Estimated by a model fitted to DFT

Compound & System & Theory & Result \\
\hline
α-quartz SiO2 & Cd on Si's site next to Y on Si's site & estimated HSE06 & binding energy associated with Cd_Si(-2) + Y_Si(-1) → Cd_Si–Y_Si(-3) -1.67 eV \\
HfO2 & diffusing As interstitials carrying total charge +1, monoclinic & estimated r2SCAN & migration barrier 2.57 eV \\